Crystal  Space group  System  Theory  Remark  Result
ZrS$_{3}$  No. 63  Ti dopant on a S site  ML-DD-RSH-CAM  further charges may be stable  transition level above valence band (0/-1) 1.86 eV
amorphous Bi82La18 oxide  -  -  ML-r²SCAN with HSE06's shift  a learned potential made the glass; this method failed a lab check  predicted Tauc gap 3.00 eV
La$_{5}$Ga$_{4}$  No. 12  -  ML-r²SCAN  -  bulk modulus 45.5 GPa
Ta$_{5}$Cu$_{9}$Ag$_{6}$Se$_{20}$  No. 215  -  ML-r²SCAN  -  shear modulus 14.7 GPa